- rhombohedral ordered SnS0.25Se0.75 (R3m): ML-r2SCAN+rVV10 (remark: without LO-TO splitting) highest-frequency Γ mode without LO–TO splitting 210 cm^-1